Estimated by a model fitted to DFT

Task: estimate the ML-HSE06 result for the V_Si-F_i complex in 3C-SiC.
Answer: stabilization energy of the pair in v_Si(-1) + F_i(+1) → v_Si–F_i(0) 4.09 eV